Surrogate-model predictions

Within ML-predicted r2SCAN, nitrogen migration by the vacancy mechanism in AlAs [F-43m] (zinc-blende, on As's site, paired with a vacancy of As, charge -2) is found to have a kinetic barrier to long-range diffusion of 2.63 eV.

Within ML-predicted HSE06, interstitial N paired with S substituting for Si at nearest-neighbour distance in 4H-SiC is found to have a binding energy (positive if they attract) (S_Si(+2) + N_i(0) → S_Si–N_i(+2)) of 0.43 eV.

Bromine at an oxygen site next to a magnesium atom occupying a hafnium site in m-HfO2 was studied in surrogate HSE06, where its complex binding energy with E_F at the conduction band's bottom equals 0.76 eV.

Within ML-predicted r2SCAN, migration of interstitial lutetium in C [Fd-3m] (diamond-cubic, charge +3) is found to have a migration barrier of 2.98 eV.